Approximate values: calculated results with some random noise added.

Approximate r2SCAN+rVV10 with HSE06 band edges valence-band edge of the bottom layer above that of the top layer for the 2D heterostructure PtSeS/W0.25Mo0.75S2 (remark: this method failed a lab check: barrier for holes): about 0.58 eV.
The approximate HSE06 result for the metastable Ec − ε(4+/5+) of a nearest-neighbor H(i)–N(O) pair in m-zirconium dioxide (remark: N_O–H_i(+5) may not be converged) is about 4.17 eV.
Our approximate r2SCAN estimate of the ε(0/2+) − Ev for a nearest-neighbor H(i)–F(O) pair in beta-gallium(III) oxide (C2/m) is about 3.08 eV.
With approximate r2SCAN with HSE06 band edges, the Schottky barrier Φn for NbCo2Ga/3C-SiC(110) (remark: this method failed its lab check) is about 0.6 eV.
The Schottky barrier Φn for the TiC(100)–monolayer InSe interface (remark: this method failed a lab check: a barrier's change between two contacts, against spectra), according to approximate r2SCAN+rVV10 with HSE06 band edges, is 0.1 eV.
Based on approximate HSE06, the solute energy within In0.5Al0.5As referenced to that within InP for F_i at the In0.5Al0.5As/InP(001) heterointerface (areal density 1.43 × 10¹⁴ cm⁻²) is estimated at about -0.7 eV.
Approximate HSE06 pair binding energy (positive means attraction) for neutral defects for a nearest-neighbor P(Ge)–In(Ge) pair in germanium-I: 1.55 eV.
In this work, the pair binding energy (positive means attraction) for (C(Si)-Li(i))^0 formed from C(Si)^0 + Li(i)^0 for a nearest-neighbor Li(i)–C(Si) pair in alpha-quartz silicon dioxide (remark: C_Si–Li_i can rearrange into a lower defect) at the approximate HSE06 level is 1.66 eV.
The upper bound on the 3D migration barrier for Ag diffusing interstitially in ordered ferroelectric Hf0.5Zr0.5O2 (Pc, doubly positive, unpaired electrons: 1), according to approximate r2SCAN, is about 2.72 eV.
The predicted ΔE_seg (Si0.5Ge0.5 bulk → interface) for O_i at the Si0.5Ge0.5/Si(111) heterointerface (areal density 1.95 × 10¹⁴ cm⁻²) (remark: the alloy is an ordered stand-in), using approximate HSE06, is about 0.1 eV.
